Estimated by a model fitted to DFT

[surrogate r2SCAN+rVV10] Tm2O2S(0001) [P-3m1] on a NaScO2(0001) [R-3m] substrate: work of separation = 0.6 J m-2
[surrogate r2SCAN+rVV10] Y2SiO5(−111) (X2 oxyorthosilicate type) with a CuAu(101) overlayer (remark: this method failed a lab check: a work of adhesion's change between two substrates): work of separation = 1 J m-2
[surrogate r2SCAN+rVV10] P3221 SiO2(10-10) on Fddd InOF(101): work of separation = 2.4 J m-2
[surrogate r2SCAN+rVV10] Pd20Te7(11-20) [R-3] on a KBr(110) [Fm-3m] substrate (remark: this method failed a lab check: work of separation): work of separation = 0.4 J m-2
[surrogate r2SCAN+rVV10] ZrNi3(10-10) [P6_3/mmc] on a Sc3InN(100) [Pm-3m] substrate: work of separation = 3.4 J m-2
[surrogate r2SCAN+rVV10] Ir3Si(101) [I4/mcm] on a MoO3(100) [Pnma] substrate (remark: this method failed a lab check: work of separation): work of separation = 1.1 J m-2
[surrogate r2SCAN+rVV10] YCu5(10-10) [P6/mmm] on a Tl2O(0001) [R-3m] substrate (remark: this method failed a lab check: work of separation): work of separation = 1.1 J m-2
[surrogate r2SCAN+rVV10] IrGe4(10-11) [P3_121] on a MoSi2(001) [I4/mmm] substrate: work of separation = 2.6 J m-2